- triclinic C30H40Si2O2Se4 (No. 2): ML-r²SCAN+rVV10 estimated energy gap 2.65 eV
- orthorhombic Ti8N7 (No. 69): ML-DFT-r2SCAN ħω_p (r²SCAN) 3.77 eV
- tetragonal FePt(001) contact on tetragonal Ga2Te5(100): ML-r²SCAN+rVV10 with HSE06 band edges (remark: this method failed a lab check) barrier height Φ_Bn 1.03 eV
- trigonal TaAl3 (0001) surface (No. 156): ML-RPBE E_ad of N using RPBE -1.12 eV
- 4H-SiC(000-1)/W2B interface: ML-DFT-r2SCAN specific interfacial energy 2.84 J/m2
- tetragonal In2Si4Ni5As4Ru5 (No. 111): ML-DFT-r2SCAN bulk modulus K 172 GPa
- orthorhombic Pd2Al (0 1 3) surface (No. 62): ML-DFT-r2SCAN surface energy σ 1.62 J/m2
- RaLa2MgF10 (P-1): ML-DFT-r2SCAN electron band mass 37 m_0
- orthorhombic IrGe(001) contact on Ruddlesden-Popper Ca3Ti2O7(100): ML-r²SCAN+rVV10 with HSE06 band edges (remark: this method failed a lab check) barrier height Φ_Bn 0.48 eV
- monoclinic Sr4La2In15 (No. 5): ML-DFT-r2SCAN electron-phonon resistivity at 300 K 58 micro-ohm cm
- orthorhombic TeScSi (No. 62): ML-DFT-r2SCAN ω_p 3.05 eV
- Ga0.8125Al0.1875N/Ga0.75In0.25N heterostructure on Al0.1875Ga0.8125N(10−10): ML-HSE06+SOC (remark: this method failed a lab check) conduction-band offset (In0.25Ga0.75N minus Al0.1875Ga0.8125N) -0.81 eV
- Fm-3m NaCl(100) on C2/c BiVO4(010): ML-r²SCAN+rVV10 with HSE06 band edges valence-band offset (NaCl minus BiVO4) -0.46 eV
- monoclinic ordered Rb5Sn0.5Ge0.5P3 (No. 14): ML-r²SCAN+rVV10 bulk modulus K 20.2 GPa
- triclinic ordered K0.5Na0.5AlSi0.5Ge0.5O4 (No. 2): ML-DFT-r2SCAN (remark: without LO-TO splitting) highest phonon wavenumber at q = 0 (without LO–TO splitting) 1062 cm^-1
- orthorhombic HfSi(210) deposited on orthorhombic PtSi(100): ML-r²SCAN+rVV10 (remark: this method failed a lab check) work of separation 2.90 J/m2
- monoclinic BiS2 (No. 12), P_S center, optimal growth conditions for forming the defect: ML-r²SCAN+rVV10 with HSE06 band edges (remark: further charges may be stable) defect formation energy E^f for a mid-gap Fermi level 1.90 eV
- triclinic ordered AgSn0.25Ge0.75PH3Br3 (No. 1), carriers: holes: ML-HSE06 with spin-orbit coupling where it matters, averaged at 300 K, over all directions avg. m_h* at the HSE06 level 0.59 m_0
- Ti2PSe2 (P63/mmc), (10-11) surface: ML-r²SCAN+D4 work function φ 4.94 eV
- cubic CaSe(100) on top of tetragonal CuGaSe2(110): ML-r²SCAN+rVV10 with HSE06 band edges valence-band offset (CaSe minus CuGaSe2) -0.65 eV
- amorphous SiO2/HfO2 stack with an oxide layer whose cations are 75% terbium and 25% tellurium: ML-DFT-r2SCAN (remark: a learned potential made the glass; this method failed a lab check; the HfO2 is largely crystalline) V_th shift -0.435 V
- trigonal ordered Mg0.2Cd0.8Te (No. 156): ML-HSEsol estimated energy gap 1.72 eV
- bilayer Nb2SiTe4: ML-r²SCAN+rVV10 (remark: this method failed a lab check) work of separation 0.327 J/m2
- SrGeO3/Sr0.5Ca0.5Sn0.25Ti0.75O3 heterostructure on KTa0.25Sb0.75O3(001): an ML model of a dielectric-dependent hybrid+SOC (remark: this method failed a lab check) conduction-band offset (Sr0.5Ca0.5Sn0.25Ti0.75O3 minus SrGeO3) 1.56 eV